Estimated by a model fitted to DFT

ScAs(100) grown on ThSe(100)
functional: ML-r²SCAN+rVV10
work of separation: 0.82 J/m²

YAlO₃(100) grown on SrSb₂O₆(10-11)
functional: ML-r²SCAN+rVV10
work of separation: 1.55 J/m²

Fd-3m HfW2(100) on F-43m NiMnSb(110)
functional: ML-r²SCAN+rVV10
work of separation: 3.67 J/m²

Au(111) on Hf-ended SrHfO3(010) (orthorhombic perovskite structure)
functional: ML-r²SCAN+rVV10
remark: this method failed a lab check: a work of adhesion's change between two substrates
work of separation: 1 J/m²

ScSb(100) grown on PbTe(100)
functional: ML-r²SCAN+rVV10
remark: this method failed a lab check: work of separation
work of separation: 0.46 J/m²

YFeO₃(001) grown on La₂Hf₂O₇(110)
functional: ML-r²SCAN+rVV10
work of separation: 1.26 J/m²

Sr₂NBr(10-14) grown on Sc₂Te₃(001)
functional: ML-r²SCAN+rVV10
work of separation: 0.76 J/m²

Er(0001) grown on NiAs(10-11)
functional: ML-r²SCAN+rVV10
work of separation: 3.85 J/m²

Pm-3m NbIr3(111) on Im-3m Nb(100)
functional: ML-r²SCAN+rVV10
work of separation: 4.78 J/m²

Al(111)/LaAlO₃(11−20) interface
functional: ML-r²SCAN+rVV10
remark: this method failed a lab check: a work of adhesion's change between two substrates
work of separation: 1.19 J/m²

TiS₂(0001) grown on Mg₂GeO₄(110)
functional: ML-r²SCAN+rVV10
work of separation: 0.33 J/m²

Fm-3m CoSi2(111) on P42/mbc SeO2(100)
functional: ML-r²SCAN+rVV10
remark: this method failed a lab check: work of separation
work of separation: 0.86 J/m²